{"compound": "ScPd3 on SiGe(110)", "method": "ML-r²SCAN", "specific interfacial energy [J/m²]": 0.08}
{"compound": "NiGa on CdSe(0001)", "method": "ML-r²SCAN", "specific interfacial energy [J/m²]": 0.84}